Learned estimates of DFT results for known or invented materials (not first-principles results):

Within ML-r2SCAN+D4, Y<sub>5</sub>SbS<sub>4</sub> (Immm) is found to have a shear elastic modulus of 47.8 GPa.